Machine-learning estimates, not calculations

Q: What does surrogate r²SCAN+rVV10 give for TiGe2(001) [Fddd] on Ni(100) [Fm-3m]?
A: The work of separation is 4.39 J m-2.